Approximate values: calculated results with some random noise added.

The approximate HSE result for the metastable transition level ε(+1/0) measured down from the CBM of the (O_{i}–B_{C}) defect complex in 4H-silicon carbide (P6_3mc) is 1.81 eV.
Question: For the (V_{As}–Sn_{Ga}) defect complex in zincblende gallium(III) arsenide (remark: Sn_Ga–v_As can rearrange into a lower defect), what is the metastable transition level ε(+2/+1) measured down from the CBM in approximate HSE? Answer: 0.77 eV.
System: the (Ta_{Hf}–S_{O}) defect complex in baddeleyite-type hafnia (remark: the host may rearrange around S_O–Ta_Hf(+7); S_O–Ta_Hf(+7) may not be converged; a level of S_O–Ta_Hf may be missing); functional: approximate HSE; metastable transition level ε(+7/+6) measured down from the CBM: about 3.93 eV.
Property: metastable transition level ε(0/-1) measured down from the CBM; system: the (Y_{Hf}–Y_{Hf}) defect complex in HfZrO4 (HZO) (Pc, an ordered alloy); approximate HSE value: 4.54 eV.
For the (O_{i}–H_{i}) defect complex in HfO2 (hafnia) (Pca2_1), the metastable transition level ε(-2/-3) measured down from the CBM at the approximate HSE level of theory is about 4.30 eV.
Here the metastable transition level ε(0/-1) measured down from the CBM for the (H_{i}–O_{C}) defect complex in 4H-silicon carbide is given by approximate HSE as about 0.32 eV.
In the case of C on O's site in HfO2 (Pca21), the metastable transition level ε(0/-1) measured down from the CBM from approximate HSE is 2.35 eV.
Density functional theory with approximate HSE puts the metastable transition level ε(+2/+1) measured down from the CBM for Si on In's site next to a vacancy of As in CuAu-I ordered InGaAs2 (P-4m2, an ordered alloy) at 0.0 eV.
If you need the metastable transition level ε(0/-1) measured down from the CBM for the (Mg_{Si}–B_{C}) defect complex in 4H-silicon carbide (remark: B_C–Mg_Si can rearrange into a lower defect), approximate HSE gives about 2.94 eV.
We consider the (Na_{Mg}–Ga_{Mg}) defect complex in MgO (magnesia) (Fm-3m), for which the approximate HSE metastable transition level ε(0/-1) measured down from the CBM is 0.30 eV.
In approximate HSE, the metastable transition level ε(+1/0) measured down from the CBM associated with the (S_{Ge}–Bi_{Ge}) defect complex in germanium-I (remark: a level of Bi_Ge–S_Ge(0) may be missing) is about 0.6 eV.
If approximate HSE is used for the (F_{i}–Bi_{Si}) defect complex in diamond cubic silicon (Fd-3m), the resulting metastable transition level ε(+2/+1) measured down from the CBM is 0.3 eV.
